Output of a DFT surrogate for known or invented materials

| compound | symmetry | system | method | remark | result |
|---|---|---|---|---|---|
| In₀.₉₃₇₅Ga₀.₀₆₂₅P/In₀.₈₇₅Ga₀.₁₂₅P interface (substrate: InP(001)) | - | - | ML-HSE06 with spin–orbit coupling | this method failed a lab check | valence band lineup (In₀.₉₃₇₅Ga₀.₀₆₂₅P measured from In₀.₈₇₅Ga₀.₁₂₅P) -0.02 eV |
| ReRuOsB6 | Ama2 | - | ML-DFT (r2SCAN) | - | electrical resistivity at 300 K 14.0 micro-ohm cm |
| Cu(100)/single-layer MoSe₂ junction | - | - | ML-r2SCAN+rVV10 with HSE06 band edges | this method failed a lab check | Schottky barrier to the conduction band 0.67 eV |
| triclinic C₅H₆AgBrN₄O₆ | P1̄ | - | ML-r2SCAN+rVV10 | - | formation enthalpy -0.22 eV per atom |
| tetragonal V₅MoSi₂ | P4̄m2 | - | ML-DFT (r2SCAN) | - | ωp 3.20 eV |
| monoclinic Sr₂LaNbSe₆ | P2₁/c | v(Se) defect | ML-hybrid DFT (HSE06) | further charges may be stable | charge-state transition level (0/-) referenced to the VBM 1.33 eV |
| P213 CoSi(100) on R3m GeTe(11-20) | - | - | ML-r2SCAN+rVV10 with HSE06 band edges | this method failed a lab check | Schottky barrier to the conduction band 0.66 eV |
| (100)-oriented monoclinic La₂SiN₃ surface | C2/m | - | ML-DFT (r2SCAN) | - | surface energy σ 0.92 J/m2 |
| hexagonal La₃Y₃Te₈ | P6/mmm | paired Y-on-Te and Te-on-Y antisites, charge: 0 | ML-r2SCAN+rVV10 | - | formation energy of a pair of neighbouring anti-site defects 5.04 eV |
| LaPt₅ contact to InGaAs₂(110) | - | - | ML-DFT (r2SCAN) | - | interface energy 0.35 J/m2 |
| K2Sn(SO4)2 | R-3m | Sn and K on each other's sites, charge: 0 | ML-DFT (r2SCAN) | - | formation energy of a pair of neighbouring anti-site defects 1.61 eV |
| HfMo2 on AlAs(110) | - | - | ML-r2SCAN with HSE06 band edges | this method failed a lab check | Schottky barrier to the conduction band 0.63 eV |
| Au3Ti on amorphous HfSiO4 with 4.5 O/nm² between them | - | - | ML-DFT (r2SCAN) | a learned potential made the glass; this method failed a lab check | gate electrode EWF 5.10 eV |
| a-Hf-Al-O-N (cation ratio Hf:Al = 83:17, N/(N+O) = 0.26) | - | - | ML-r2SCAN+rVV10 | a learned potential made the glass | ρ 9.02 g/cc |
| orthorhombic Cs₄CdPdTe₄ | Ibam | neutral v(Te) defect, in the tellurium-rich limit | ML-r2SCAN+rVV10 | - | ΔEf 2.08 eV |
| a-Si–N–O–H (26 at.% Si, 25 at.% N, 8 at.% O and 41 at.% H, 2.358 g/cc) | - | - | ML-r2SCAN+rVV10 | a learned potential made the glass | ΔEf -0.82 eV per atom |
| Ti2O3S | P4/nmm | at 300 K | ML-r2SCAN+rVV10 | - | lattice thermal conductivity without isotope scattering 10.2 W/m·K |
| monoclinic HfCu₂Ge₁₅S₂₁ | C2/m | paired Cu-on-Hf and Hf-on-Cu antisites, charge: 0 | ML-DFT (r2SCAN) | - | formation energy of a pair of neighbouring anti-site defects 0.80 eV |
| a-Zr-Te-O-N (cation ratio Zr:Te = 57:43, N/(N+O) = 0.2) | - | - | ML-r2SCAN with HSE06's shift | a learned potential made the glass; this method failed a lab check | predicted optical band gap (Tauc) 3.22 eV |
| InBi contact to Ga₂AsP(110) | - | - | ML-DFT (r2SCAN) | - | interface energy 0.60 J/m2 |
| hexagonal SnV₃Se₆ | P6₃22 | - | ML-DFT (r2SCAN) | - | electrical resistivity at 300 K 139 micro-ohm cm |
| (111)-oriented tetragonal Ta₅PAs₂ surface | I4/mcm | - | ML-DFT (r2SCAN) | - | E_vac − EF 4.06 eV |
| InAs₀.₁₈₇₅P₀.₈₁₂₅/GaAs₀.₅Sb₀.₅ interface (substrate: InP(001)) | - | - | ML-HSE06 with spin–orbit coupling | this method failed a lab check | conduction band lineup (GaAs₀.₅Sb₀.₅ measured from InAs₀.₁₈₇₅P₀.₈₁₂₅) 0.25 eV |
| a-Nb₀.₅₆Hf₀.₃₄Ge₀.₁Ox | - | - | ML-r2SCAN+rVV10 | a learned potential made the glass | E 86 GPa |
| VN on ZnO(0001) | - | - | ML-r2SCAN with HSE06 band edges | this method failed a lab check | Schottky barrier to the conduction band -0.34 eV |
| orthorhombic RhIrSnTe | Pmn2₁ | - | ML-DFT (LDA) | - | formation enthalpy -0.27 eV per atom |
| triclinic YbCeFe₃As₄ | P1̄ | - | ML-DFT (r2SCAN) | - | formation enthalpy -0.74 eV per atom |
| amorphous SiO₂/HfO₂ stack with an oxide layer whose cations are 75% barium and 25% strontium | - | - | ML-DFT (r2SCAN) | a learned potential made the glass; this method failed a lab check; the HfO2 is largely crystalline | ΔVth -1.325 V |
| β-Al₁.₂₅In₀.₂₅Lu₀.₅O₃/β-Al₀.₅Ga₁.₅O₃ interface (substrate: β-Al₁.₂₅In₀.₅Ga₀.₂₅O₃(001)) | - | - | an ML model of a dielectric-dependent hybrid with spin–orbit coupling | this method failed a lab check | conduction band lineup (β-Al₀.₅Ga₁.₅O₃ measured from β-Al₁.₂₅In₀.₂₅Lu₀.₅O₃) -0.77 eV |
| Zr | P63/mmc | dilute Ir solute | ML-DFT (r2SCAN) | - | solution energy relative to the elemental solute -0.59 eV |
| monoclinic ScSbO₄ | C2/c | W(Sb) defect | ML-hybrid DFT (HSE06) | further charges may be stable | charge-state transition level (0/-) referenced to the VBM 4.41 eV |
| Eu contact to CdSe(0001̄) | - | - | ML-DFT (r2SCAN) | - | interface energy -4.57 J/m2 |